These calculated values have been blurred a little, so none is exact

- monoclinic HfO2 in P21/c, N on O's site next to Y on Hf's site: approximate DFT-HSE06 (remark: the host may rearrange around N_O–Y_Hf(+5); N_O–Y_Hf(+5) may not be converged; N_O(+5) may not be converged) binding energy (positive if they attract) (N_O(+5) + Y_Hf(0) → N_O–Y_Hf(+5)) 1.63 eV